Estimates, from a fitted model

For each compound: ML-estimated bandgap [eV]; ML-estimated Debye temperature [K]
Zr$_{0.75}$Hf$_{0.25}$TiCuO$_5$ is 2.21 490
ordered Bi$_2$Te$_{1.75}$Se$_{1.25}$ is 0.24 170
Pr2MgRuO6 is 0.72 440
AsCu$_3$Se$_3$Te is 0.49 240
CuCd$_{0.2}$S$_4$N$_4$Hg$_{0.8}$C$_4$ (C2/c) is 2.55 180
Cs0.3K0.7H is 4.66 220
Sr$_{0.04}$Ba$_{0.96}$P$_2$Zn$_2$O$_8$ is 5.67 350
Bi$_{0.46}$Sb$_{1.54}$Se$_{2.92}$S$_{0.08}$ is 0.98 170
S0.04Ga0.96Se (P63/mmc) is 2.12 210
Rb$_4$Se$_{15}$Zr$_3$ is 1.82 180
As$_4$Pr$_3$Rb$_3$S$_{16}$ is 2.35 210
LiBeAs$_{0.99}$P$_{0.01}$ is 1.74 470
Rb$_2$SnBr$_3$Cl$_{2.92}$F$_{0.08}$ is 3.14 140
F6GaNa3 is 8.67 410
Pr3La(SO)3 is 2.86 320
Ag$_2$BiRbS$_3$ is 1.54 160
PbS$_4$Y$_2$ is 2.00 260
Cr$_2$FeKO$_8$ is 1.51 320
ErLuO3 is 5.88 390
Pt$_{0.17}$ZrSe$_{1.94}$S$_{0.06}$ is 0.63 230
Cu$_{1.001}$In$_{0.4386}$Ga$_{3.9474}$Se$_{8.613}$ is 1.67 240
As$_2$Ca$_2$Mg is 1.74 330
La$_3$Sn$_{0.9}$Ge$_{0.1}$S$_7$Ag is 2.41 270
B$_6$Ca$_{10}$F$_3$LiS$_{18}$ is 3.71 340
Sc0.19Ga0.81N is 3.54 580
I$_3$PS (Pnma) is 2.07 110
Bi$_{0.7}$Dy$_{0.3}$VS$_4$ is 0.99 240
Nd3CdRh3I2O15 is 1.96 330
CsErS$_3$Zn (Cmcm) is 3.35 220
Ag$_2$MgS$_4$Si is 3.27 260
Er$_{1.96}$Lu$_{0.04}$Be$_2$GeO$_7$ is 5.90 540
TeMo$_{1.99}$Nb$_{0.01}$Se$_3$ is 1.41 240